Output of a DFT surrogate (not calculations)

formula  space group  case  theory  result
Ca3GeSb6Te13  C2/m  at 300 K  ML-r2SCAN+rVV10  isotopically pure lattice thermal conductivity 0.85 W/(m K)
monoclinic SrZrMoN4  P2_1/m  -  ML-r²SCAN  hole mass 1.47 m_e